Properties predicted by machine learning (not simulated directly).

formula & space group & case & theory & result \\
\hline
Cs2AgMn3F12 & No. 12 & - & ML-r2SCAN+U & predicted electronic band gap 1.2 eV \\
CuGeSiP3 & No. 8 & (021) surface & ML-r2SCAN+rVV10 & surface energy σ 1.1 J m⁻² \\
LuMo(PO4)3 & R3c & - & ML-PBEsol+U & high-frequency dielectric constant 3.5 \\
VW7InAg3 & No. 12 & (100) surface & an ML model of the study of adsorption in HSE06 (starting from r2SCAN's structures) & ΔE_ads(OH) at the HSE06 level 0.5 eV \\